# Approximate values from a learned model for possibly hypothetical materials

When cubic NaF (100)/orthorhombic MgB$_{7}$ (010) is calculated with ML-r2SCAN+rVV10 with HSE06 band edges, the band offset VBM(NaF) − VBM(MgB$_{7}$) is -5.64 eV.

We ran ML-r²SCAN on Ni$_{49}$Co$_{13}$Nb$_{11}$B$_{27}$ glass (remark: a learned potential made the glass; the modulus is about 15% above a fully relaxed glass's) and found that its Young modulus is 168 GPa.

We ran ML-r²SCAN on the (102) surface of SrWON2 [Amm2] and found that its valence band maximum below the vacuum level is 5.12 eV.

When amorphous Ge89Si11 oxynitride with 50% N is calculated with ML-r2SCAN with HSE06's shift (remark: a learned potential made the glass; this method failed a lab check), the predicted Tauc gap is 3.40 eV.